Estimates, from a fitted model

Columns: ML-estimated linear expansion coefficient [10⁻⁶/K]; ML-estimated Debye temperature [K]; ML-estimated volume per atom [Å³]; ML-estimated formation enthalpy [eV/at.]
Co3Cd4 | 17.5 260 16.8 0.09
SnTi3O8 | 6.9 692 10.8 -2.9
SrSi2Fe2S8 | 12.3 302 21 -1.0
Ga4SiTe4 | 13.7 206 28 -0.36
Mo0.6V0.4 | 7.1 422 14.8 -0.11
ScO3H3 | 14.0 519 8.9 -2.1
Ho1.97Yb0.03O3 [Ia-3] | 8.2 389 14.9 -3.9
K3LiMo2O8 | 33.1 280 16.9 -2.2